Calculated results with some random noise added

{"compound": "3C-SiC", "space_group": "F-43m", "system": "P on Si's site next to a vacancy of C", "method": "approximate HSE06", "E_b (P(Si)• + V(C)•• ⇌ (P(Si)–V(C))•••, energy released on pairing) [eV]": -1.29}
{"compound": "m-hafnium oxide", "system": "Hᵢ–Fᵢ complex", "method": "approximate HSE06", "remark": "F_i–H_i can rearrange into a lower defect; F_i can rearrange into a lower defect", "E_b (Fermi energy at mid-gap, energy released on pairing) [eV]": 0.27}